Surrogate-model predictions

At the ML-predicted r²SCAN+rVV10 level, the rhombohedral CuFeO₂ (01-12)/hexagonal MoSe₂ (0001) interface shows a separation work of 0.48 J/m².